ML-DFT-r2SCAN gives a neutral C vacancy defect in CrAm2C3 in No. 71 (C-rich) a formation energy of 0.8 eV.

ML-DFT-r2SCAN predicts that a neutral S vacancy in K3Ac2AgS4 in P21/m (S-rich) has a formation energy of 5.0 eV.

ML-DFT-r2SCAN predicts that a neutral C vacancy in Ti5GeC6 in C2/m (C-rich) has a formation energy of 0.0 eV.

ML-DFT-r2SCAN gives a neutral Ag vacancy defect in Zn3CuSi4Ag12Rh4 in No. 4 (Ag-rich) a formation energy of 0.4 eV.

ML-DFT-r2SCAN predicts that a neutral O vacancy defect in MgWO4·H2O in No. 62 (O-rich) has a formation energy of 4.4 eV.

ML-DFT-r2SCAN predicts that a neutral Mo vacancy in Mo2Al2C in P63/mmc (Mo-rich) has a formation energy of 2.5 eV.

ML-DFT-r2SCAN gives a neutral C vacancy defect in Zr3Al4C6 in No. 166 (C-rich) a formation energy of 0.1 eV.

ML-DFT-r2SCAN predicts that a neutral Li vacancy defect in LiPbAs3O9 in No. 2 (Li-rich) has a formation energy of 5.8 eV.

ML-DFT-r2SCAN predicts that a neutral N vacancy defect in Ti2Sc7N10 in No. 139 (N-rich) has a formation energy of -0.4 eV.

ML-r2SCAN+rVV10 predicts that a neutral S vacancy in RbAg2PS4 in I-42m (S-rich) has a formation energy of 1.7 eV.

ML-DFT-r2SCAN predicts that a neutral Zn vacancy defect in K2ZnO2 in No. 139 (Zn-rich) has a formation energy of 3.9 eV.

ML-DFT-r2SCAN predicts that a neutral Na vacancy defect in Na3TaO4 (sodium orthotantalate) in No. 15 (Na-rich) has a formation energy of 4.6 eV.

ML-DFT-r2SCAN predicts that a neutral Ni vacancy in BaNi2As2 in I4/mmm (Ni-rich) has a formation energy of 0.6 eV.

ML-DFT-r2SCAN gives a neutral Na vacancy defect in NaLaTa2O7 in No. 74 (Na-rich) a formation energy of 4.5 eV.

ML-DFT-r2SCAN predicts that a neutral H vacancy defect in LiH2At in No. 63 (H-rich) has a formation energy of 1.1 eV.

ML-r2SCAN+U predicts that a neutral Sc vacancy defect in Sr3ScGaO6 in No. 167 (Sc-rich) has a formation energy of 12.9 eV.

ML-DFT-r2SCAN predicts that a neutral Sr vacancy defect in SrO (strontium monoxide) in No. 225 (Sr-rich) has a formation energy of 8.4 eV.

ML-DFT-r2SCAN predicts that a neutral Rh vacancy defect in Ca3Rh2 in No. 148 (Rh-rich) has a formation energy of 0.6 eV.

ML-DFT-r2SCAN predicts that a neutral Zr vacancy defect in NiZr2O5 in No. 65 (Zr-rich) has a formation energy of 13.7 eV.

ML-DFT-r2SCAN gives a neutral Se vacancy defect in Ca4As2Se in No. 166 (Se-rich) a formation energy of 5.0 eV.

ML-DFT-r2SCAN gives a neutral Se vacancy defect in AuSe (gold monoselenide) in No. 63 (Se-rich) a formation energy of 1.2 eV.

ML-r2SCAN+rVV10 predicts that a neutral Se vacancy defect in Ag3SiSe4 in No. 31 (Se-rich) has a formation energy of 0.8 eV.

ML-DFT-r2SCAN gives a neutral O vacancy defect in SrRu6O12 in No. 85 (O-rich) a formation energy of 3.3 eV.

ML-DFT-r2SCAN gives a neutral In vacancy defect in Pd14InBi in No. 123 (In-rich) a formation energy of 3.3 eV.

ML-DFT-r2SCAN gives a neutral Ti vacancy in Ba2Ti3O8 in C2/m (Ti-rich) a formation energy of 12.6 eV.

ML-DFT-r2SCAN gives a neutral Ga vacancy defect in Fe2CrGa in No. 225 (Ga-rich) a formation energy of 2.4 eV.

ML-r2SCAN+rVV10 predicts that a neutral Se vacancy in Sr4Cd2As2Se3 in P-3m1 (Se-rich) has a formation energy of 5.2 eV.

ML-DFT-r2SCAN gives a neutral Se vacancy in Sn(SeS3)2 in P21/c (Se-rich) a formation energy of 1.2 eV.

ML-DFT-r2SCAN gives a neutral O vacancy defect in Y5Bi2O12 in No. 12 (O-rich) a formation energy of 1.5 eV.

ML-DFT-r2SCAN predicts that a neutral O vacancy defect in TiVO4 in No. 141 (O-rich) has a formation energy of 4.3 eV.

ML-DFT-r2SCAN gives a neutral N vacancy defect in La6Nb2InN9 in No. 42 (N-rich) a formation energy of 2.3 eV.

ML-DFT-r2SCAN predicts that a neutral Zn vacancy defect in Zn7Co in No. 229 (Zn-rich) has a formation energy of 0.3 eV.